Surrogate-model predictions

MgO [#225], Ba at the Mg position neighboring Sc at the Mg position (BaMg–ScMg) / estimated hybrid DFT (HSE06) / association energy (positive = bound) for (Ba$_\text{Mg}$-Sc$_\text{Mg}$)$^{+}$ formed from Ba$_\text{Mg}^{0}$ + Sc$_\text{Mg}^{+}$ 0.06 eV